ML estimates for possibly hypothetical materials

(011)-oriented AgC3O5Cl5 surface in #14 / ML-r2SCAN / ionization energy 7.2 eV
(100)-oriented YMn2BiCl4O4 surface in #6 / ML-r2SCAN+U+rVV10 / ionization energy 7.0 eV
(111)-oriented HfNbN3 surface in #73 / ML-r2SCAN / ionization energy 5.6 eV
(11-1)-oriented TiAs2O7 surface in #14 / ML-r2SCAN / ionization energy 8.5 eV
(0001)-oriented SrZnPrSbO6 surface in #147 / ML-r2SCAN (remark: 4f levels left out) / ionization energy 5.3 eV
(10-1)-oriented Y3Mn4ZnB2O14 surface in #9 / ML-r2SCAN+U / ionization energy 4.9 eV
(0001)-oriented CaTiO3 surface in #148 / ML-r2SCAN+rVV10 / ionization energy 4.1 eV
(10-14)-oriented NiMoO4 surface in #148 / ML-r2SCAN+U / ionization energy 7.7 eV